the Ga(010)/Ta-terminated Ta2N(10−11) interface was studied in ML-r2SCAN+rVV10 (remark: this method failed a lab check), where its work of adhesion (at most twice the metal's surface energy) equals 2.6 J/m².
the Rh(001)/La2O3(0001) interface was studied in ML-r2SCAN+rVV10 (remark: this method failed a lab check), where its work of adhesion (at most twice the metal's surface energy) equals 1.6 J/m².
Within ML-r2SCAN+rVV10, the CuAu(101)/quartz-type SiO2(0001) interface (remark: this method failed a lab check) is found to have a work of adhesion (at most twice the metal's surface energy) of 0.32 J/m².
the Sn(100)/rutile-type GeO2(100) interface was studied in ML-r2SCAN+rVV10 (remark: this method failed a lab check), where its work of adhesion (at most twice the metal's surface energy) equals 0.41 J/m².
Pb(001) on TiN(001) (rock salt structure) was studied in ML-r2SCAN+rVV10 (remark: this method failed a lab check), where its work of adhesion (at most twice the metal's surface energy) equals 0.8 J/m².
the Cu3Au(111)/MgAl2O4(001) interface was studied in ML-r2SCAN+rVV10 (remark: this method failed a lab check), where its work of adhesion (at most twice the metal's surface energy) equals 0.7 J/m².
the W(110)/Cu2O(111) interface was studied in ML-r2SCAN+rVV10 (remark: this method failed a lab check), where its work of adhesion (at most twice the metal's surface energy) equals 3.1 J/m².
Within ML-r2SCAN+rVV10, Ce(001) on TaSi2(11−21) (C40 structure) (remark: this method failed a lab check) is found to have a work of adhesion (at most twice the metal's surface energy) of 2.9 J/m².
the Rh(001)/ZrSi(210) interface was studied in ML-r2SCAN+rVV10 (remark: this method failed a lab check), where its work of adhesion (at most twice the metal's surface energy) equals 5 J/m².
the Mo(110)/Mo-terminated MoB2(0001) interface was studied in ML-r2SCAN+rVV10 (remark: this method failed a lab check), where its work of adhesion (at most twice the metal's surface energy) equals 6 J/m².
Within ML-r2SCAN+rVV10, the Ca(111)/Ta-terminated Ta2AlC(0001) interface (remark: this method failed a lab check) is found to have a work of adhesion (at most twice the metal's surface energy) of 1.1 J/m².
Within ML-r2SCAN+rVV10, the Ni(001)/InTaO4(010) interface (remark: this method failed a lab check) is found to have a work of adhesion (at most twice the metal's surface energy) of 1.8 J/m².
Pd(111) on TiO2-ended SrTiO3(001) (cubic perovskite structure) was studied in ML-r2SCAN+rVV10 (remark: this method failed a lab check), where its work of adhesion (at most twice the metal's surface energy) equals 1.4 J/m².
Within ML-r2SCAN+rVV10, Rh(001) on Ti-ended Ti3SiC2(0001) (312 MAX structure) (remark: this method failed a lab check) is found to have a work of adhesion (at most twice the metal's surface energy) of 6 J/m².
Au(001) on Y2Si2O7(111) (thortveitite structure) was studied in ML-r2SCAN+rVV10 (remark: this method failed a lab check), where its work of adhesion (at most twice the metal's surface energy) equals 0.7 J/m².
Within ML-r2SCAN+rVV10, Cu(001) on Ni2B(101) (CuAl2 structure) (remark: this method failed a lab check) is found to have a work of adhesion (at most twice the metal's surface energy) of 3.8 J/m².
Within ML-r2SCAN+rVV10, the NiAl(110)/ZnWO4(010) interface (remark: this method failed a lab check) is found to have a work of adhesion (at most twice the metal's surface energy) of 0.8 J/m².
Within ML-r2SCAN+rVV10, the Ni(111)/N-terminated Ti3AlN(001) interface (remark: this method failed a lab check) is found to have a work of adhesion (at most twice the metal's surface energy) of 3.8 J/m².
the Mo(110)/O-terminated PdCoO2(0001) interface was studied in ML-r2SCAN+rVV10 (remark: this method failed a lab check), where its work of adhesion (at most twice the metal's surface energy) equals 4.7 J/m².
the Cu(111)/Hf-terminated SrHfO3(010) interface was studied in ML-r2SCAN+rVV10 (remark: this method failed a lab check), where its work of adhesion (at most twice the metal's surface energy) equals 1.2 J/m².
Within ML-r2SCAN+rVV10, the RuAl(110)/rock salt-type TaN(001) interface (remark: this method failed a lab check) is found to have a work of adhesion (at most twice the metal's surface energy) of 3.5 J/m².
the Mo(110)/ZnAl2O4(001) interface was studied in ML-r2SCAN+rVV10 (remark: this method failed a lab check), where its work of adhesion (at most twice the metal's surface energy) equals 1.3 J/m².
Ta(110) on LaGaO3(120) (orthorhombic perovskite structure) was studied in ML-r2SCAN+rVV10 (remark: this method failed a lab check), where its work of adhesion (at most twice the metal's surface energy) equals 2.5 J/m².
Within ML-r2SCAN+rVV10, the Ni(001)/B-terminated TaB2(0001) interface (remark: this method failed a lab check) is found to have a work of adhesion (at most twice the metal's surface energy) of 4.6 J/m².